| Crystal | Symmetry | System | Functional | Remark | Result |
|---|---|---|---|---|---|
| Ce3N4 | I-43d | neutral Ce vacancy, Ce-rich | ML-r²SCAN | - | formation energy 7.98 eV |
| a-Se-Ga-S-Ge (30 at.% Ga, 16 at.% S and 6 at.% Ge, balance Se) | - | - | ML-r2SCAN with HSE06's shift | a learned potential made the glass; this method failed a lab check | estimated optical band gap (Tauc) 1.77 eV |
| Zn0.0625Cd0.3125Mg0.625Te–ZnS1−xTex (x = 0.3125) heterointerface on GaAs(110) | - | - | ML-HSE06 with spin–orbit coupling | this method failed a lab check | electron barrier from Zn0.0625Cd0.3125Mg0.625Te into ZnS0.6875Te0.3125 0.10 eV |
| hexagonal CdBr2 (0001) [4H polytype]/orthorhombic InPO4 (010) | - | - | ML-r2SCAN+rVV10 | this method failed a lab check | work of separation per unit area 0.20 J/m2 |
| Bi4Au3Tm3 | I-43d | Ta-for-Tm substitution | ML-r2SCAN with HSE06 band edges | further charges may be stable; 4f levels left out | (+/0) CTL above the VBM 0.52 eV |
| ZrC/InP (100) Schottky junction | - | - | ML-r²SCAN | - | interfacial energy γ 0.15 J/m2 |
| amorphous hafnium barium zirconium oxide (Hf0.39Ba0.38Zr0.23O1.62) | - | - | ML-r²SCAN | a learned potential made the glass | total dielectric constant (electronic + ionic) 16.6 |
| BeAl2GaMo2 | Fm-3m | - | ML-r²SCAN | - | resistivity ρ at 300 K 36.7 uOhm cm |